Machine-learning estimates, not calculations

Within ML-estimated HSE06, a nearest-neighbor pair of a Li atom at an interstitial site and Ag on the Hf site in monoclinic HfO2 is found to have an association energy for Ag_Hf(-3) + Li_i(+1) → Ag_Hf–Li_i(-2) of 1.61 eV.

Within ML-estimated HSE06, the Ti-on-In substitution directly beside the N_i defect in bixbyite In2O3 (Ia-3) is found to have a E_B (neutral) of 1.4 eV.

Within surrogate HSE06, Sr on Zr's site next to Ti on Hf's site in Hf0.5Zr0.5O2 in hafnia's polar orthorhombic form, with Hf and Zr in alternate (001) planes is found to have a neutral complex dissociation energy of 0.66 eV.

Within ML-predicted HSE06, the Ge_C-O_C complex in 4H-SiC is found to have a binding energy for E_F pinned at mid-gap of 0.28 eV.

Sc on the Ga site next to Si at an As site in zinc-blende GaAs was studied in ML-estimated HSE06, where its E_B (neutral) equals 0.04 eV.